Approximate values: calculated results with some random noise added.

As for the vacancy–Be complex (VGa–BeGa) in wurtzite GaN (remark: Be_Ga–v_Ga(0) can rearrange into a lower defect; Be_Ga–v_Ga can rearrange into a lower defect), the pair binding energy (energy released on pairing) for neutral pair from neutral constituents with approximate hybrid DFT (HSE06) comes out at 0.95 eV.
Note that the approximate hybrid DFT (HSE06) pair binding energy (energy released on pairing) for neutral pair from neutral constituents for the Sc–P complex (ScSi–PC) in 4H-CSi is about 3.5 eV.
For the pair binding energy (energy released on pairing) for neutral pair from neutral constituents for Y on Hf's site next to Zr on Hf's site in monoclinic HfO2 (P21/c), the approximate hybrid DFT (HSE06) value is -0.06 eV.
For the Zn–Ti complex (ZnGa–TiGa) in beta-Ga2O3 (C2/m), approximate hybrid DFT (HSE06) gives the pair binding energy (energy released on pairing) for neutral pair from neutral constituents as about 3.43 eV.
Within the approximate hybrid DFT (HSE06) approximation, the pair binding energy (energy released on pairing) for neutral pair from neutral constituents for Y on Sn's site next to a vacancy of O in α-SnO (P4/nmm) (remark: Y_Sn–v_O(+1) has rearranged away from the named sites) takes the value -0.6 eV.
Estimated pair binding energy (energy released on pairing) for neutral pair from neutral constituents for the Ge–F complex (GeGa–FN) in wurtzite GaN (P6_3mc) (approximate hybrid DFT (HSE06)): 1.2 eV.
For the pair binding energy (energy released on pairing) for neutral pair from neutral constituents for the vacancy–In complex (VN–InGa) in wurtzite GaN, the approximate hybrid DFT (HSE06) value is about 1.1 eV.
For Mg on Al's site next to a vacancy of O in α-Al2O3 (R-3c), approximate hybrid DFT (HSE06) gives the pair binding energy (energy released on pairing) for neutral pair from neutral constituents as 4.25 eV.
The pair binding energy (energy released on pairing) for neutral pair from neutral constituents obtained with approximate hybrid DFT (HSE06) for the Si–Be complex (SiAs–BeB) in cubic AsB is about 0.59 eV.
Checked the approximate hybrid DFT (HSE06) pair binding energy (energy released on pairing) for neutral pair from neutral constituents for O on Se's site next to P on Se's site in 2H-WSe2 (P63/mmc) and got about 0.5 eV.
The table lists the approximate hybrid DFT (HSE06) pair binding energy (energy released on pairing) for neutral pair from neutral constituents for C on O's site next to Y on Hf's site in monoclinic HfO2 (P21/c) as 3.03 eV.
Q: What is the approximate hybrid DFT (HSE06) pair binding energy (energy released on pairing) for neutral pair from neutral constituents for the Sc–As complex (ScGa–AsN) in wurtzite GaN (P6_3mc)? A: -0.41 eV.
Result for the H–N complex (H_{i}–N_{C}) in cubic C (Fd-3m), approximate hybrid DFT (HSE06) level, pair binding energy (energy released on pairing) for neutral pair from neutral constituents: 3.9 eV.
The table lists the approximate hybrid DFT (HSE06) pair binding energy (energy released on pairing) for neutral pair from neutral constituents for a silicon divacancy (VSi–VSi) in zinc-blende Si0.5Ge0.5 (an ordered alloy) (remark: v_Si–v_Si(0) can rearrange into a lower defect; v_Si–v_Si can rearrange into a lower defect) as about 0.99 eV.
Evaluating the pair binding energy (energy released on pairing) for neutral pair from neutral constituents for Ba on Hf's site next to N on O's site in monoclinic HfO2 (P21/c) (remark: Ba_Hf–N_O(0) has rearranged away from the named sites; the host may rearrange around Ba_Hf–N_O(0); the host may rearrange around Ba_Hf(0)) with approximate hybrid DFT (HSE06) gives about 2.77 eV.
Note on Ge on Si's site next to Si on C's site in 4H-SiC (P63mc) (remark: Ge_Si–Si_C(0) can rearrange into a lower defect): pair binding energy (energy released on pairing) for neutral pair from neutral constituents with approximate hybrid DFT (HSE06) is 0.32 eV.
